Estimated by a model fitted to DFT

{"compound": "SrCaSn(100) [Pnma]/Ba₂HfS₄(001) [I4/mmm] junction", "method": "surrogate r2SCAN+rVV10", "work of separation [J/m²]": 0.98}
{"compound": "Cmcm Zr3AlN(010) on Pm-3m TbHg(110)", "method": "surrogate r2SCAN+rVV10", "work of separation [J/m²]": 2.97}
{"compound": "Rh(111) on La-ended La2SiO5(010) (X1 oxyorthosilicate structure)", "method": "surrogate r2SCAN+rVV10", "remark": "this method failed a lab check: a work of adhesion's change between two substrates", "work of separation [J/m²]": 1.2}
{"compound": "P63/mmc InGaO3(0001) on Pm-3m KTaO3(100)", "method": "surrogate r2SCAN+rVV10", "work of separation [J/m²]": 1.11}